Surrogate-model predictions

alpha-Al2O3 in #167, O–vacancy complex (O_{Al}–V_{O})
functional: ML-estimated HSE06
remark: shallow levels aren't counted
(+1/0) CTL above the VBM: 3.69 eV